Formula	Theory	Remark	Formation energy per atom (E_form) [eV/atom]
B-Nb-Zn-O glass (cation ratio B:Nb:Zn = 51:28:21)	ML-r2SCAN+rVV10	a learned potential made the glass	-2.47